Surrogate-model predictions for real and hypothetical materials (not simulated directly):

interface between zirconium carbide and boron arsenide (001) by ML-r2SCAN meta-GGA => interface energy E_int 0.66 J/m2
Rb3Cs2AtO6 (P31m, No. 157) by ML-r2SCAN meta-GGA => hole effective mass 11.5 mₑ
amorphous S81Mg14Y5 oxide by an ML model of a learned potential => ρ_mass 2.95 g/cm^3
potassium tantalate/PbHfxGe1−xO3 (x = 0.25) heterostructure on BaTiO3(001) by an ML model of a dielectric-dependent hybrid + spin-orbit coupling (remark: this method failed a lab check) => valence-band offset (KTaO3 minus PbHf0.25Ge0.75O3) -0.90 eV
SrPtMg (Pnma) by ML-r2SCAN+rVV10 => modulus of rigidity 28.4 GPa
NaTl3 (I4/mmm, No. 139) by ML-r2SCAN meta-GGA => enthalpy of formation -0.11 eV per atom
Zr2IrAu2In (001) (Amm2, No. 38) by ML-DFT-LDA => specific surface energy 1.55 J/m2
ceria (111) (Fm-3m) with a ScRh3 (110) (Pm-3m) overlayer by ML-r2SCAN+rVV10 (remark: this method failed a lab check) => work per unit area to separate the interface into two free surfaces 2.28 J/m2
KCdAlTe3 (C2/c, No. 15) by ML-r2SCAN and r2SCAN+rVV10 => ε_∞ 5.91
InxAl1−xAs (x = 0.1875)/Al0.6875Ga0.3125As0.6875Sb0.3125 heterostructure on GaAs(001) by ML-HSE06 + spin-orbit coupling (remark: this method failed a lab check) => conduction-band offset (Al0.6875Ga0.3125As0.6875Sb0.3125 minus In0.1875Al0.8125As) 0.06 eV
amorphous Si0.5Al0.34Y0.16O1.75 by ML-r2SCAN with HSE06's shift (remark: a learned potential made the glass; this method failed a lab check) => predicted optical band gap E_g from the Tauc plot 6.49 eV
Pm-3m BaSnO3(100) on Cmc21 Si2N2O(110) by ML-r2SCAN+rVV10 with HSE06 band edges => valence-band offset (BaSnO3 minus Si2N2O) -0.66 eV
ordered Na1.2Li0.8Si1.2Ge0.8O5 (I4/m, No. 87) by ML-r2SCAN meta-GGA => orientation-averaged linear expansion coefficient α(300 K) 10.6 10⁻⁶/K
a-SiO2/titanium oxide/a-HfO2 heterostructure with an interlayer cation sheet density of 3.6×10¹⁴ cm⁻² by ML-r2SCAN meta-GGA (remark: a learned potential made the glass; this method failed a lab check; the HfO2 is largely crystalline) => V_th shift -0.090 V
Sr2Ge2SnO8 (31-1) (C2/m, No. 12), from the bulk band edges by ML-HSE06 hybrid DFT => ionization potential 7.80 eV
potassium tetrachlorostannate(II) (I-4, No. 82), (112)-oriented surface by ML-r2SCAN+rVV10 => ionization potential 5.56 eV